Crystal; Space group; System; Theory; Remark; Result
Ca4Ag2Zn; R-3m; -; ML-r2SCAN meta-GGA; -; B0 32.2 GPa
W; -; Se at infinite dilution; ML-r2SCAN meta-GGA; -; E_sol relative to the pure solute element 3.00 eV
CeReCl7; P42/mmc; -; ML-HSE06 hybrid DFT; -; formation energy from the elements -1.52 eV per atom
GaTeCl; Pnnm; Sb_{Te} center; an ML model of the study of a defect (r2SCAN+rVV10, against HSE06's band edges); further charges may be stable; defect formation enthalpy at mid-gap EF under the growth conditions most favourable to the defect 0.63 eV
ordered Cd0.5Zn0.5S; Pna21; Al_{Cd} center, optimal growth conditions for forming the defect; ML-r2SCAN with HSE06 band edges; further charges may be stable; defect formation energy at mid-gap -0.41 eV
Sc6TeO12; R-3; P_{O} center, optimal growth conditions for forming the defect; ML-r2SCAN with HSE06 band edges; further charges may be stable; defect formation energy at mid-gap 6.91 eV
SiSn2Hg2Se8; I-4; -; ML-r2SCAN+rVV10; -; hole eff. mass 1.14 m_e
MgPb3; R-3m; -; ML-r2SCAN meta-GGA; -; formation energy from the elements -0.01 eV per atom